Machine-learning estimates, not calculations

fcc Cu(111) on CsCl-type TmTl(111) / ML-r2SCAN+rVV10 / work of separation: 2.32 J/m²
fcc Pd(110) on rhombohedral SbI3(01-12) / ML-r2SCAN+rVV10 (remark: this method failed a lab check: work of separation) / work of separation: 2.09 J/m²
cubic TiRu(111) on hexagonal MoC(11-20) / ML-r2SCAN+rVV10 / work of separation: 4.4 J/m²
I4/mmm Pt2Si(101) on I-42d AgInS2(110) / ML-r2SCAN+rVV10 (remark: this method failed a lab check: work of separation) / work of separation: 1.39 J/m²
R-3m NaHF2(01-12) on R-3m RbTbSe2(10-11) / ML-r2SCAN+rVV10 / work of separation: 0.36 J/m²
rhombohedral CaPdF6(10-11) on rhombohedral KErS2(0001) / ML-r2SCAN+rVV10 / work of separation: 1.17 J/m²
orthorhombic NiSi(111) on hexagonal TiB2(10-11) / ML-r2SCAN+rVV10 / work of separation: 3.75 J/m²
orthorhombic PtSi(011) on cubic YSb(100) / ML-r2SCAN+rVV10 / work of separation: 1.35 J/m²
bcc K(111) on orthorhombic Ag3AsS4(010) / ML-r2SCAN+rVV10 (remark: this method failed a lab check: work of separation) / work of separation: 1.5 J/m²
Y2Si2O7(111)/Pb(001) interface / ML-r2SCAN+rVV10 (remark: this method failed a lab check: a work of adhesion's change between two substrates) / work of separation: 0.42 J/m²
cubic YIr2(111) on cubic Na2S(111) / ML-r2SCAN+rVV10 (remark: this method failed a lab check: work of separation) / work of separation: 1.31 J/m²
monoclinic MoO2(100) on tetragonal Ta2Ni(211) / ML-r2SCAN+rVV10 / work of separation: 3.34 J/m²